Learned estimates of DFT results for known or invented materials (not calculations):

[ML-HSE06+SOC] GaAs₀.₁₂₅P₀.₈₇₅/Zn₀.₁₂₅Cd₀.₅Mg₀.₃₇₅S heterojunction, (001) orientation, at the in-plane lattice constant of ZnSe (remark: this method failed a lab check): hole barrier from the first layer into the second layer = 1.52 eV
[ML-HSE06+SOC] AlP/GaAs₀.₈₇₅P₀.₁₂₅ heterojunction, (110) orientation, at the in-plane lattice constant of GaAs (remark: this method failed a lab check): hole barrier from the first layer into the second layer = -0.90 eV
[ML-HSE06+SOC] In₀.₁₂₅Al₀.₈₇₅As₀.₅₆₂₅Sb₀.₄₃₇₅/Al₀.₆₂₅Ga₀.₃₇₅Sb heterojunction, (001) orientation, at the in-plane lattice constant of In₀.₀₆₂₅Ga₀.₉₃₇₅Sb (remark: this method failed a lab check): hole barrier from the first layer into the second layer = -0.29 eV
[ML-HSE06+SOC] AlAs/In₀.₁₂₅Ga₀.₈₇₅As₀.₈₇₅P₀.₁₂₅ heterojunction, (001) orientation, at the in-plane lattice constant of In₀.₁₂₅Al₀.₈₇₅As (remark: this method failed a lab check): hole barrier from the first layer into the second layer = -0.54 eV